Surrogate-model predictions

ML-r²SCAN+rVV10 gives the β-ThCl4(101)/tetragonal PtS(101) interface a work of separation of 0.61 J/m².
ML-r²SCAN+rVV10 predicts that the hexagonal Ta2GaC(0001)/hexagonal MgB2(10-10) interface has a work of separation of 5.68 J/m².
ML-r²SCAN+rVV10 predicts that Pm-3m ThTe(110) on Fm-3m HfB12(110) has a work of separation of 3.87 J/m².
ML-r²SCAN+rVV10 gives the pyroxene-type BiGaO3(001)/rhombohedral SnSb2Te4(0001) interface a work of separation of 0.3 J/m².
ML-r²SCAN+rVV10 predicts that Cmcm CaAg(010) on Fm-3m Pt(110) has a work of separation of 3.8 J/m².
ML-r²SCAN+rVV10 predicts that P213 PtAl(100) on Fm-3m NaF(100) (remark: this method failed a lab check: work of separation) has a work of separation of 0.6 J/m².
ML-r²SCAN+rVV10 predicts that the orthorhombic CaCl2(010)/tetragonal LaCuOSe(102) interface has a work of separation of 0.66 J/m².